Estimated by a model fitted to DFT

wurtzite AlN, Ba at a site normally held by Al next to substitutional Ca on the Al site | estimated HSE06 | binding energy associated with Ba_Al(+1) + Ca_Al(0) → Ba_Al–Ca_Al(+1) 0.68 eV
monoclinic Ga2O3, Y on Ga's site next to interstitial F | ML-predicted HSE06 | energy gain upon Y_Ga(0) + F_i(0) → Y_Ga–F_i(0) 0.62 eV
CuAu-I ordered InGaAs2 (P-4m2), Sn on In's site next to interstitial Ga, an ordered alloy | surrogate HSE06 | binding energy (positive if they attract) (Fermi level at the valence band's top) -0.58 eV
monoclinic HfO2, substitutional Li on the Hf site adjacent to Mo at a site normally held by Hf | ML-predicted HSE06 | binding energy (Fermi level at the conduction band's bottom) -0.77 eV
orthorhombic Si2N2O, Co at an interstitial site in the first coordination shell of a single O atom replacing N | ML-HSE06 (remark: shallow levels aren't counted) | thermodynamic charge transition level (-1/-2) from the valence band 5.33 eV
argutite (GeO2), potassium atom at an interstitial site beside lanthanum substituting for germanium | estimated HSE06 | binding energy (positive if they attract) (between neutral defects) 3.52 eV
bixbyite In2O3, Na_In-O_i pair | ML-HSE06 | E_B (neutral) 2.57 eV
cubic Sc2O3 (Ia-3), Sr on Sc's site next to a vacancy of Sc | estimated HSE06 | binding energy at E_F = mid-gap -0.43 eV
ZrSiO4 (I41/amd), Ca_Zr-V_Zr pair | ML-estimated HSE06 | neutral-state association energy 1.44 eV
4H-SiC (P63mc), Ga_C-Zn_Si complex | ML-estimated HSE06 | pair binding energy (Ga_C(+2) + Zn_Si(0) → Ga_C–Zn_Si(+2)) 2.3 eV
β-Si3N4, nearest-neighbor pair of Be on the Si site and Ag in place of one Si atom | ML-HSE06 | energy gain upon Ag_Si(-1) + Be_Si(-1) → Ag_Si–Be_Si(-2) 0.42 eV
YOF (R-3m), +1 state of B_i, rhombohedral | ML-HSE06 | energy barrier for diffusion (excluding formation) 1.11 eV
wurtzite ZnO, interstitial Cu atom adjacent to one Ga atom in place of a host O atom | ML-predicted HSE06 (remark: shallow levels aren't counted) | +5/+4 thermodynamic level (from VBM) 0.2 eV
wurtzite GaN (P63mc), nearest-neighbour configuration of Si at a site normally held by N and the Lu_Ga substitutional defect | surrogate HSE06 | binding energy (positive if they attract) (Lu_Ga(0) + Si_N(+3) → Lu_Ga–Si_N(+3)) 0.76 eV
ZrO2 (P42/nmc), Sc on the Zr site paired with a Zr vacancy in charge state -5, tetragonal | ML-estimated r2SCAN | migration barrier 2.95 eV
silicon, Pd_Si-Zn_Si pair | estimated HSE06 | defect-pair binding energy for Pd_Si(+1) + Zn_Si(-1) → Pd_Si–Zn_Si(0) 1.93 eV
zinc telluride (ZnTe), vanadium interstitial migration, doubly positive | surrogate HSE06 | migration barrier 1.31 eV
θ-Al2O3 (C2/m), 1NN complex of substitutional S on the O site with an extra Na atom between lattice sites | ML-HSE06 | charge-conserving binding energy for S_O(0) + Na_i(-1) → S_O–Na_i(-1) 0.6 eV
α-CaF2, substitutional Mo on the Ca site next to the Ag-on-Ca substitution | surrogate HSE06 | binding energy of the complex formed via Ag_Ca(-1) + Mo_Ca(+1) → Ag_Ca–Mo_Ca(0) 0.55 eV
crystalline InGaZnO4, with Ga and Zn ordered in rows, nearest-neighbor pair of substitutional As on the Zn sublattice and As at a Ga site | ML-HSE06 | binding energy of the +5 complex -1.59 eV
anatase TiO2, 1NN complex of Fe occupying one Ti site with Ca at a site normally held by Ti | ML-predicted HSE06 | fixed-charge binding energy (q = 0) 0.48 eV
Ge (Fd-3m), interstitial Br diffusion, diamond-cubic, charge -1 | ML-r2SCAN | migration barrier 1.12 eV
tetragonal stannous oxide (P4/nmm, #129), interstitial vanadium diffusion, tetragonal, charge state +1 | surrogate r2SCAN | migration barrier 0.91 eV
HfSiO4 (I41/amd), Be_i-Co_i pair | ML-estimated HSE06 (remark: shallow levels aren't counted) | transition level below conduction band (+5/+4) 6.76 eV